Task: estimate the ML-LDA result for Co2AuGa [P4/nmm, #129].
Answer: shear modulus 45.8 GPa

Q: What does ML-r2SCAN give for B6AsP5 [C222, #21]?
A: The shear modulus is 169 GPa.

Task: estimate the ML-r2SCAN result for Pt3InZn5 [Imm2, #44].
Answer: shear modulus 34.0 GPa

Task: estimate the ML-r2SCAN+rVV10 result for SO [P3121, #152].
Answer: shear modulus 8.4 GPa

Task: estimate the ML-r2SCAN result for PbCuBr6 [C2/c, #15].
Answer: shear modulus 5.2 GPa

Q: What does ML-r2SCAN give for Ba4PdPt3Si4 [P-6, #174]?
A: The shear modulus is 21.5 GPa.

Q: What does ML-r2SCAN give for LaSn8Te12Rh3 [P3, #143]?
A: The shear modulus is 28.4 GPa.

Task: estimate the ML-r2SCAN result for AgInTiO4 [I-4, #82].
Answer: shear modulus 13.5 GPa

Q: What does ML-r2SCAN give for La3Ge9B36C [R3m, #160]?
A: The shear modulus is 143 GPa.

Q: What does ML-r2SCAN give for La3Sc3Si12N22 [I-4m2, #119]?
A: The shear modulus is 117 GPa.

Task: estimate the ML-r2SCAN result for KGd2F4 [C2/m, #12].
Answer: shear modulus 20.5 GPa

Q: What does ML-r2SCAN+U give for V4Cu4Ti3FeW4O20 [Pm]?
A: The shear modulus is 66 GPa.